Surrogate-model predictions for known or invented materials (not first-principles results).

With ML-r2SCAN+rVV10, we obtain for Zn2AuZrS5 (Cmc21) a bulk elastic modulus of 57 GPa.

With ML-DFT-r2SCAN, we obtain for In$_5$Ag$_2$Sc (Immm) a bulk elastic modulus of 65 GPa.

With ML-DFT-r2SCAN, we obtain for RhNbTa (P3m1) a bulk elastic modulus of 227 GPa.

With ML-DFT-r2SCAN, we obtain for HBC (P6$_3$/mmc) a bulk elastic modulus of 68 GPa.